Neural-network predictions for real and hypothetical materials (not first-principles results)

## CaMgNb3Tl3Se11 in C2/c, #15
ML-r2SCAN meta-GGA results
r2SCAN-calculated ε_inf: 8.7

## Ba3ScRhO6 in R-3c, #167
ML-r2SCAN meta-GGA results
r2SCAN-calculated ε_inf: 4.79

## ordered inverse spinel Mg2MnO4
ML-HSE06, on the structure from r2SCAN+U results
optical dielectric constant: 3.97

## CuZn2GaSe4 in I-42m, #121
ML-r2SCAN meta-GGA results
r2SCAN-calculated ε_inf: 7.65

## Cs2GaBTe4 in I-4, #82
ML-r2SCAN meta-GGA results
optical dielectric constant: 5.66

## Rb2MgBeTe5 in Pmc21, #26
ML-r2SCAN and r2SCAN+rVV10 results
optical dielectric constant: 6.74

## LiYSi in F-43m, #216
ML-r2SCAN meta-GGA results
optical dielectric constant: 13.9

## CoAl3O6 in R-3, #148
ML-HSE06 hybrid DFT results
optical dielectric constant: 3.80